Machine-learning estimates, not calculations

formula	theory	remark	W_sep [J/m^2]
I4/mmm NbGa3(101) on Fm-3m Ag(111)	ML-predicted r²SCAN+rVV10	-	2.35
hexagonal Na₃P (0001) with a hexagonal Zr (0001) overlayer	ML-predicted r²SCAN+rVV10	this method failed a lab check: work of separation	0.97